Machine-learning estimates, not calculations

Crystal	Theory	Remark	Work of separation [J/m²]
P4/mmm PdHg(101) on I4/mmm Pt2Si(100)	estimated r2SCAN+rVV10	-	2.43
Fm-3m vanadium dihydride (111)/Im-3m tungsten (110)	estimated r2SCAN+rVV10	-	4.64
Pm-3m BaNbO3 (110)/R3m indium monoselenide (0001)	estimated r2SCAN+rVV10	this method failed a lab check: work of separation	0.43
P6/mmm tantalum diboride (0001)/Pm-3m potassium magnesium fluoride (100)	estimated r2SCAN+rVV10	this method failed a lab check: work of separation	0.85
P42/mnm CoGa3 (001)/F-43m TbNiSb (110)	estimated r2SCAN+rVV10	this method failed a lab check: work of separation	2.28
Pbam Ru5Si3 (110)/F-43m beryllium telluride (110)	estimated r2SCAN+rVV10	this method failed a lab check: work of separation	1.94
chromium (110)/B-ended aluminum diboride (0001) interface	estimated r2SCAN+rVV10	this method has passed no lab check, and failed one on pairs that react	4.79
P63/mmc zirconium (0001)/I-42d CuPN2 (110)	estimated r2SCAN+rVV10	this method failed a lab check: work of separation	4.33